Task: estimate the ML-r2SCAN result for TiMnNiZn in F-43m.
Answer: interband part of Im ε(ω) at a photon energy of 2 eV 18.1